ML-DFT (r2SCAN) gives Al3Pd7Cu4 (space group Cmmm) a shear modulus μ of 62 GPa. ML-DFT (r2SCAN) gives LaY3Ge3 (space group R3c) a shear modulus μ of 40 GPa. ML-DFT (r2SCAN) gives the Cr–Se antisite pair in NaCr5Se8 (space group C2/m) (charge: 0) a ΔE for site exchange of a nearby atom pair of 5.6 eV. ML-DD-r2SCANH with spin-orbit coupling gives TlOsO3 (space group P63/mmc) an estimated bandgap energy of 0.9 eV. ML-r2SCAN with HSE06's shift gives non-crystalline 71SiO2·29MgO (remark: a learned potential made the glass; this method failed a lab check) an estimated Tauc optical gap of 6.3 eV. ML-r2SCAN with HSE06's shift predicts that amorphous Ta54La38Si8 oxide (remark: a learned potential made the glass; this method failed a lab check) has an estimated Tauc optical gap of 5.0 eV. ML-DFT (r2SCAN) predicts that Os2Al2Ag (space group P4/nmm) has a formation energy per atom of -0.2 eV/atom. ML-r2SCAN, quasi-harmonic to first order predicts that ordered Al0.5In0.5GaCdO4 (space group P4122) has a mean linear thermal expansion coefficient at room temperature from r2SCAN of 6 10⁻⁶/K. ML-r2SCAN+rVV10 gives CsDy(C2O4)(SO4)·H2O (space group P21/c) (remark: without LO-TO splitting) an ω_max(Γ) of 3609 cm-1. ML-DFT (r2SCAN) gives Rb3NaTiO4 (space group P21/c) an electron effective mass m* of 0.5 m_0. ML-DFT (r2SCAN) predicts that the Ru3Tl/a-Al2O3 interface (remark: a learned potential made the glass) has a W_sep (unrelaxed) of 0.5 J/m². ML-r2SCAN+rVV10 with HSE06 band edges gives P6/mmm AlB2(10-11) on P-4m2 AlGaAs2(100) [zincblende (110)] (remark: this method failed a lab check) a Schottky barrier Φ_n of 0.8 eV. ML-hybrid DFT (HSE06) predicts that V on Al's site in AlV3S9 (space group C2/c) (remark: further charges may be stable) has a trap level E_t − E_v (+1/0) of 0.3 eV. ML-r2SCAN+rVV10 with HSE06 band edges predicts that an Ag(001) coating on Al-terminated LiAlO2(101) has a Schottky barrier Φ_n of 3.3 eV. ML-DFT (r2SCAN) predicts that Rb2Li2PbO4(11-1) (space group P-1) (from the bulk band edges) has a valence band maximum below the vacuum level of 4.2 eV. ML-HSE06 + spin-orbit coupling gives a ZnSe/In0.0625Al0.9375P heterostructure, pseudomorphic on GaAs(001) (remark: this method failed a lab check) a conduction-band offset (In0.0625Al0.9375P minus ZnSe) of -0.2 eV.